Surrogate-model predictions

Crystal  Method  Remark  Work of separation [J/m²]
film of NiBr$_2$(0001) on BaMg$_2$Sb$_2$(0001)  ML-predicted r2SCAN+rVV10  -  0.33
Sb(0001) on MgSiN2(100) (β-NaFeO2 structure)  ML-predicted r2SCAN+rVV10  this method failed its lab check  0.77
film of Ir(100) on Pd$_7$Se$_4$(100)  ML-predicted r2SCAN+rVV10  -  3.48
film of MgPd(110) on PrAlO$_3$(10$\bar{1}$4)  ML-predicted r2SCAN+rVV10  this method failed a lab check: work of separation  1.42
film of CsCuO(110) on CaI$_2$(0001)  ML-predicted r2SCAN+rVV10  -  0.16
film of ZrNi$_3$(0001) on YIr$_2$(111)  ML-predicted r2SCAN+rVV10  -  4.24
Al(001) coating on β-silicon nitride-structured Si$_3$N$_4$(10$\bar{1}$0)  ML-predicted r2SCAN+rVV10  this method failed its lab check  2.36
film of BaNbO$_3$(100) on La$_4$Ti$_3$O$_{12}$(0001)  ML-predicted r2SCAN+rVV10  this method failed a lab check: work of separation  1.59
film of Co$_2$MnGa(111) on Mo$_3$Ga(100)  ML-predicted r2SCAN+rVV10  -  5.07
film of CaGeN$_2$(001) on HfGeTe$_4$(010)  ML-predicted r2SCAN+rVV10  -  0.66
film of HfSi$_2$(010) on CaSO$_4$(010)  ML-predicted r2SCAN+rVV10  this method failed a lab check: work of separation  0.62
film of RbBr(110) on RuAl$_2$(111)  ML-predicted r2SCAN+rVV10  -  0.36
I4/mcm Zr2Si(211) on P42/mnm ZnSb2O6(100)  ML-predicted r2SCAN+rVV10  this method failed a lab check: work of separation  4.25
film of Ba$_2$BiSbO$_6$(10$\bar{1}$1) on CaPtF$_6$(01$\bar{1}$2)  ML-predicted r2SCAN+rVV10  -  0.67
film of NbPd$_3$(001) on CuGaSe$_2$(101)  ML-predicted r2SCAN+rVV10  this method failed a lab check: work of separation  2.19
film of ZrB$_2$(0001) on Zn$_2$V$_2$O$_7$(110)  ML-predicted r2SCAN+rVV10  this method failed a lab check: work of separation  3.57